Estimates for ideal, clean interfaces

Within surrogate r²SCAN+rVV10, a cubic BaMoO3(100)/cubic GeTe(100) junction (remark: this method failed a lab check: work of separation) is found to have a work of separation per unit area of 1.1 J/m2.
a cubic Pt(100)/hexagonal MoP(0001) junction was studied in surrogate r²SCAN+rVV10, where its work of separation per unit area equals 5.9 J/m2.
Within surrogate r²SCAN+rVV10, an orthorhombic NiSb2(101)/tetragonal V3S(100) junction is found to have a work of separation per unit area of 2.3 J/m2.
a cubic NdHg(110)/cubic Nb3Pt(110) junction was studied in surrogate r²SCAN+rVV10, where its work of separation per unit area equals 3 J/m2.
an orthorhombic Hf3AlN(021)/cubic LiTl(100) junction was studied in surrogate r²SCAN+rVV10, where its work of separation per unit area equals 2.2 J/m2.
a cubic Co2MnSn(100)/hexagonal MoP(10-11) junction was studied in surrogate r²SCAN+rVV10, where its work of separation per unit area equals 4.4 J/m2.
Within surrogate r²SCAN+rVV10, a cubic Pd(110)/cubic LiBr(100) junction (remark: this method failed a lab check: work of separation) is found to have a work of separation per unit area of 0.9 J/m2.
Within surrogate r²SCAN+rVV10, a tetragonal Pt2Si(101)/rhombohedral PtTe(0001) junction is found to have a work of separation per unit area of 1.9 J/m2.
Within surrogate r²SCAN+rVV10, a monoclinic Nb2Se3(10-1)/hexagonal BaAgSb(0001) junction (remark: this method failed a lab check: work of separation) is found to have a work of separation per unit area of 0.6 J/m2.
Within surrogate r²SCAN+rVV10, a hexagonal Zr5Si3(10-10)/orthorhombic ZrSi(010) junction is found to have a work of separation per unit area of 3.5 J/m2.
a hexagonal PtSn(10-10)/hexagonal Dy(0001) junction was studied in surrogate r²SCAN+rVV10, where its work of separation per unit area equals 2.9 J/m2.
a cubic Ag(110)/tetragonal Pt3Ge(112) junction was studied in surrogate r²SCAN+rVV10, where its work of separation per unit area equals 2.5 J/m2.
Within surrogate r²SCAN+rVV10, Hf(0001)/B-terminated aluminium diboride-structured TaB2(0001) (remark: this method has passed no lab check, and failed one on pairs that react) is found to have an interface separation energy of 6.7 J/m2.
Within surrogate r²SCAN+rVV10, a hexagonal Er(0001)/orthorhombic Cu2ZnSiS4(010) junction (remark: this method failed a lab check: work of separation) is found to have a work of separation per unit area of 2 J/m2.
Within surrogate r²SCAN+rVV10, Ba(110)/Al2O3(01−12) (corundum type) (remark: this method failed a lab check: a work of adhesion's change between two substrates) is found to have an interface separation energy of 0.9 J/m2.
Within surrogate r²SCAN+rVV10, a hexagonal YCu5(11-21)/cubic RuTe2(100) junction (remark: this method failed a lab check: work of separation) is found to have a work of separation per unit area of 2.3 J/m2.